| Formula | Case | Method | E_sol relative to the pure solute element [eV] |
|---|---|---|---|
| face-centered cubic Rh | Nb at infinite dilution | ML-r2SCAN meta-GGA | -2.01 |
| bcc Ca | W at infinite dilution | ML-r2SCAN meta-GGA | 2.30 |